Machine-learning estimates, not calculations

With ML-r2SCAN, we obtain for Br_N + V_N complex in rock-salt TiN a migration barrier of 3.44 eV.
Calculations on Cd(i) [0] in SiC (4H) with surrogate r2SCAN yield a migration energy of 1.11 eV.